Neural-network predictions for materials that may not exist

ML-r²SCAN predicts that the (010) surface of In₂LiCsS₂Cl₄ (space group C2/c) has an ionisation energy of 6.45 eV.
ML-r²SCAN gives the (10-10) surface of NaBaSbPdO₆ (space group P6₃mc) an ionisation energy of 4.67 eV.
ML-r²SCAN predicts that the (101) surface of CaN₂ (space group P2) has an ionisation energy of 2.87 eV.
ML-r²SCAN gives the (001) surface of Nb₃NaO₆ (space group C2/m) an ionisation energy of 2.70 eV.
ML-r²SCAN predicts that the (001) surface of Ca3Sc2SnO8 (space group P2/m) has an ionisation energy of 5.18 eV.
ML-r²SCAN predicts that the (010) surface of CdZnMg₂S₄ (space group Pmn2₁) has an ionisation energy of 6.63 eV.
ML-r2SCAN+U+rVV10 predicts that the (001) surface of Mo₂Si₂O₈(OH)₂·H₂O (space group P-1) has an ionisation energy of 6.43 eV.
ML-r2SCAN+rVV10 predicts that the (100) surface of OsGeSe (space group P2₁/c) has an ionisation energy of 5.11 eV.